These calculated values have been blurred a little, so none is exact

Calculations on the carbon–oxygen complex (CSi–OC) in 4H-silicon carbide with approximate HSE06 yield a binding energy (positive if they attract) (C_Si(0) + O_C(+1) → C_Si–O_C(+1)) of 2.15 eV.